Surrogate-model predictions

{"formula": "rhombohedral Bi2Te2S (0001) covered by CsCl-type TbZn (100)", "xc": "surrogate r²SCAN+rVV10", "remark": "this method failed a lab check: work of separation", "ideal work of separation (W_sep) [J/m2]": 2.2}
{"formula": "rhombohedral NaTmS2 (10-14) covered by tetragonal lead chlorofluoride (001)", "xc": "surrogate r²SCAN+rVV10", "ideal work of separation (W_sep) [J/m2]": 0.6}
{"formula": "CsCl-type NdHg (110) covered by fcc aluminum (100)", "xc": "surrogate r²SCAN+rVV10", "ideal work of separation (W_sep) [J/m2]": 1.9}
{"formula": "Au(001) on NiGe(210) (MnP structure)", "xc": "surrogate r²SCAN+rVV10", "remark": "this method has passed no lab check, and failed one on pairs that react", "separation work [J/m2]": 2.2}
{"formula": "cubic potassium chloride (110) covered by tetragonal SrGa4 (112)", "xc": "surrogate r²SCAN+rVV10", "remark": "this method failed a lab check: work of separation", "ideal work of separation (W_sep) [J/m2]": 0.5}
{"formula": "P63/mmc Be(10-11) on P63/mmc Tc(0001)", "xc": "surrogate r²SCAN+rVV10", "ideal work of separation (W_sep) [J/m2]": 4.5}
{"formula": "C2/m NbSb2(10-1) on Pnma GeSe(100)", "xc": "surrogate r²SCAN+rVV10", "remark": "this method failed a lab check: work of separation", "ideal work of separation (W_sep) [J/m2]": 0.5}
{"formula": "tetragonal hafnium dihydride (112) covered by hexagonal Ru7B3 (11-20)", "xc": "surrogate r²SCAN+rVV10", "ideal work of separation (W_sep) [J/m2]": 4.6}
{"formula": "cubic gallium phosphide (100) covered by hexagonal tungsten disulfide (0001)", "xc": "surrogate r²SCAN+rVV10", "ideal work of separation (W_sep) [J/m2]": 0.3}
{"formula": "P63/mmc RhTe(10-10) on P4/mmm CoPt(101)", "xc": "surrogate r²SCAN+rVV10", "ideal work of separation (W_sep) [J/m2]": 1.7}
{"formula": "monoclinic lead sesquioxide (100) covered by cubic tantalum carbide (100)", "xc": "surrogate r²SCAN+rVV10", "remark": "this method failed a lab check: work of separation", "ideal work of separation (W_sep) [J/m2]": 1.8}
{"formula": "scheelite calcium tungstate (001) covered by tetragonal CZTSe (100)", "xc": "surrogate r²SCAN+rVV10", "ideal work of separation (W_sep) [J/m2]": 0.3}
{"formula": "P63/mmc Ho(0001) on I4/mcm Co2B(110)", "xc": "surrogate r²SCAN+rVV10", "ideal work of separation (W_sep) [J/m2]": 4.3}
{"formula": "rhombohedral RbLuS2 (0001) covered by 413 MAX phase AlTi4N3 (0001)", "xc": "surrogate r²SCAN+rVV10", "remark": "this method failed a lab check: work of separation", "ideal work of separation (W_sep) [J/m2]": 0.4}
{"formula": "P6422 TaSi2(0001) on Cmce Ga(111)", "xc": "surrogate r²SCAN+rVV10", "ideal work of separation (W_sep) [J/m2]": 2.4}
{"formula": "hexagonal molybdenum diselenide (0001) covered by cubic ScPt (110)", "xc": "surrogate r²SCAN+rVV10", "remark": "this method failed a lab check: work of separation", "ideal work of separation (W_sep) [J/m2]": 0.9}